## Hf3Zr6As4Ir6Rh4 [Pm-3m]
ML-r2SCAN, quasi-harmonic to first order results
mean linear thermal expansion at 300 K by r2SCAN: 8.2 10⁻⁶/K

## Pt<sub>2</sub>Si (112) [I4/mmm] contact to LaSF (001) [P4/nmm]
ML-r2SCAN+rVV10 with HSE06 band edges results
remark: this method failed a lab check
electron barrier: -0.01 eV

## orthorhombic BiAsTeS<sub>2</sub> [Imma]
ML-r2SCAN and r2SCAN+rVV10 results
static dielectric constant: 193

## rhombohedral SrLaSeS [R3m]
ML-r2SCAN+rVV10 results
shear modulus: 37.9 GPa

## K impurity in Ag at T = 800 K
ML-r2SCAN results
free energy of segregation to grain boundaries: -0.79 eV

## rhombohedral Cu<sub>6</sub>Mo<sub>2</sub>IrPt<sub>7</sub> [R-3m]
ML-PBEsol results
formation energy: -0.15 eV per atom

## (111) monoclinic Ni<sub>2</sub>IrZn<sub>8</sub> surface [C2/m]
ML-r2SCAN results
surface energy: 1.31 J/m²

## InPtAuTe3 [P3m1]
ML-r2SCAN results
shear modulus: 17.6 GPa

## MgTiO<sub>3</sub> (10−14) covered by TiAl (101)
ML-r2SCAN+rVV10 with HSE06 band edges results
electron barrier: 0.79 eV

## YbMnCo3CuGe4 [Cm]
ML-r2SCAN results
plasma frequency: 2.29 eV

## orthorhombic Fr<sub>3</sub>KBr<sub>4</sub> [Cmmm]
ML-r2SCAN+rVV10 results
hole mass: 2.78 m_e

## orthorhombic BaNaTmScCu<sub>2</sub>S<sub>6</sub> [Cmcm]
ML-HSE06 results
remark: 4f levels left out
predicted band gap: 0.00 eV